Learned estimates of DFT results for known or invented materials (not calculations).

Within ML-r2SCAN+U and HSE06, AlVBO4 [P21/m] is found to have a static dielectric constant of 7.9. Within ML-r2SCAN+rVV10, amorphous B45Si44P11 oxide (remark: a learned potential made the glass) is found to have a formation energy of -2.70 eV/atom.